Estimates, from a fitted model

# ML-estimated band gap [eV]
Bi0.9Au0.1I3 (#148) 1.42
C18H42Te2I9Cl2.88B0.12 2.48
MgSi2 0.77
Al0.75Ga0.25Sb (#216) 1.33
Ba2AlSbSe5 2.07
Na0.3Cs0.7AlSi 0.83
LaCoCl4 3.17
Zn0.91Mn0.09Te 2.29
Fe2Ca4P4O17 2.75
Lu1.9B0.1S3 2.85
GeSbTe3 0.43
FeN2C2Br0.01S1.99 3.23
Mo0.82W0.18S0.2Se1.8 1.58
AsPRh 0.97
PbMnC2O6 (#148) 4.04
GaN0.98S0.02 3.27
Cu2La2Se2O3 1.58
Na0.89Cu0.11In5S8 (#227) 1.99
CsC2N3 5.47
CeBTe3 1.02
LaNaSe3 1.77
CsAsSrO4 5.32
Fe1.95Cu0.05O3 2.20
HgCuPS4 2.08